We used a machine-learned model to estimate what the named method would give for every value below; these are not calculations or measurements. Some random noise has been added.

Our estimated hybrid DFT (HSE06) estimate of the total complex binding energy (summed formation energies of the neutral constituents minus that of the neutral cluster) for a cluster of two Sb and one Se substituted next to a vacancy in diamond-cubic Ge (Fd-3m) is about 5.3 eV.
Evaluating the stepwise interstitial binding energy for a cluster of three C substituted next to a vacancy in diamond cubic silicon with the vanadium interstitial attached (remark: all defects neutral) with estimated hybrid DFT (HSE06) gives 3.97 eV.
Estimated hybrid DFT (HSE06) pair binding energy for neutral pair from neutral constituents (positive if bound) for the Sc-Ca pair (Sc_Si–Ca_Si) in elemental silicon: about 2.4 eV.
Estimated hybrid DFT (HSE06) puts the interstitial trapping energy (energy before capture minus energy after, neutral charge states throughout) for a cluster of three S substituted next to a vacancy in diamond cubic Si (No. 227) with the O interstitial attached at 1.2 eV.
